{"compound": "Ca3Pd2Rh", "space_group": "P4/mmm", "method": "ML-r2SCAN", "remark": "probably metallic, and in good metals electrons carry most of the heat", "minimum lattice thermal conductivity [W/(m K)]": 0.61}
{"compound": "Bi(0001) on SnO2(100) (rutile structure)", "method": "ML-r2SCAN+rVV10", "interface spacing [Å]": 2.3}
{"compound": "Nb7Ir2B10", "space_group": "Cmmm", "method": "ML-r2SCAN", "interband imaginary permittivity ε″ at 0.75 eV": 61}
{"compound": "BaZr2SnN", "space_group": "P4/mmm", "method": "ML-r2SCAN+rVV10", "Debye sound velocity vD [km s⁻¹]": 2.9}
{"compound": "La5Zr5CuTe12", "space_group": "Amm2", "method": "ML-r2SCAN+rVV10", "binding energy per atom relative to free atoms (SOC included) [eV per atom]": 4.9}
{"compound": "K3Hg2Cl2F5", "space_group": "I4/mmm", "method": "ML-r2SCAN", "DOS effective mass m*_DOS (holes) [m₀]": 5}
{"compound": "Gd6FeSn2S14", "space_group": "P3", "method": "ML-r2SCAN", "vibrational free energy F_vib at T = 600 K [meV atom⁻¹]": -150}
{"compound": "Cs3Tl3AlO4F", "space_group": "P6_3mc", "method": "ML-r2SCAN", "predicted minimum direct band gap [eV]": 2.4}
{"compound": "Ce3Zn4Ga3Si3Pd2", "space_group": "P4/nmm", "method": "ML-r2SCAN", "Fermi-level spin polarization [%]": 21}
{"compound": "Y3Au4", "space_group": "R-3", "method": "ML-r2SCAN", "ε″(633 nm)": 13}
{"compound": "Li2Al2In2SiS9", "space_group": "Cc", "method": "ML-r2SCAN+rVV10", "volume [Å3/atom]": 22}
{"compound": "Pd3Cu2Ba2", "space_group": "C2/m", "method": "ML-r2SCAN", "√⟨v_F²⟩ [×10⁵ m/s]": 5.1}
{"compound": "C10H8MgO6", "space_group": "C2/c", "method": "ML-r2SCAN+rVV10", "transverse sound velocity [km s⁻¹]": 2.5}
{"compound": "Li3PaO4", "space_group": "I4/mmm", "method": "ML-HSE06", "predicted minimum direct band gap [eV]": 5.1}
{"compound": "Cu2SrAsSe4", "space_group": "I-42m", "method": "ML-r2SCAN", "lowest plasmon energy [eV]": 16}
{"compound": "Ba2Y3As2", "space_group": "C2/m", "method": "ML-r2SCAN+rVV10", "interband imaginary permittivity ε″ at 2 eV": 8}
{"compound": "CdAcInS4", "space_group": "Imma", "method": "ML-r2SCAN", "C66 [GPa]": 13}
{"compound": "Zr2Ni8P", "space_group": "Amm2", "method": "ML-r2SCAN", "electronic DOS at the Fermi energy [per eV per atom]": 0.61}
{"compound": "BaCa2PbF8", "space_group": "P2/m", "method": "ML-r2SCAN with spin–orbit coupling", "VB spin splitting [meV]": 0.0}
{"compound": "ZnTaN2", "space_group": "Cmcm", "method": "ML-r2SCAN", "ρ0λ product [×10⁻¹⁶ Ω m²]": 19}
{"compound": "MoOsZn", "space_group": "P-62m", "method": "ML-r2SCAN", "interband imaginary permittivity ε″ at 1.5 eV": 35}
{"compound": "SrPtF6", "space_group": "R-3m", "method": "ML-r2SCAN", "band gap pressure coefficient [meV/GPa]": 8}
{"compound": "Ba7Zn4As8", "space_group": "P-4", "method": "ML-r2SCAN+rVV10 shifted to the HSE06 gap", "589 nm refractive index": 4.0}
{"compound": "Sr3Mg3In8", "space_group": "Immm", "method": "ML-r2SCAN", "hyperbolic window width [eV]": 0.00}